Learned estimates of DFT results for materials that may not exist (not calculations).

- YZr2Co2NiSb3 (space group P3m1): ML-r2SCAN clamped-ion permittivity ε_∞ computed with the r2SCAN functional 18.0
- PbZrxSn1−xO3 (x = 0.75)/NaTaxSb1−xO3 (x = 0.5) interface, strained to Ca0.5Pb0.5Zr0.5Ge0.5O3 (001): an ML model of a dielectric-dependent hybrid + spin-orbit coupling (remark: this method failed a lab check) conduction band step from the first layer to the second layer 0.46 eV
- a-Ta0.73Ge0.16Al0.11O2.31: ML-r²SCAN+rVV10 (remark: a learned potential made the glass) formation energy -2.85 eV atom⁻¹
- Zr5Al3C(0001) (P6_3/mcm)/GaAs(111)B (F-43m) interface, lattice match 2: ML-r²SCAN+rVV10 with HSE06 band edges (remark: this method failed a lab check) Φ_Bn 0.80 eV